Rough figures, taken from calculations and perturbed at random.

Note that the approximate r2SCAN meta-GGA metastable transition level above valence band (-1/-2) for the Mg_Hf-Zr_Hf complex in baddeleyite-type hafnium(IV) oxide is 0.78 eV.
System: Li as an interstitial at the interface of GaAs on Ge(110) (1.46×10¹⁴ per cm²); functional: approximate r2SCAN meta-GGA; partition energy (inside GaAs less inside Ge): about 0.16 eV.
The binding energy (positive if they attract) (between neutral defects) obtained with approximate HSE06 hybrid DFT for the Hf_Al-N_O complex in theta-aluminum(III) oxide is about 4.3 eV.
For the antimony dopant occupying germanium site 3 in atomic plane 1, surrounded by 3 Ti, 1 Ge and 2 Si atoms, in sample 3 of the interface between Si₀.₅Ge₀.₅ and amorphous Ti₀.₆₂(Si,Ge)0.38, the approximate HSE06+SOC segregation energy from the bulk is about -0.9 eV.
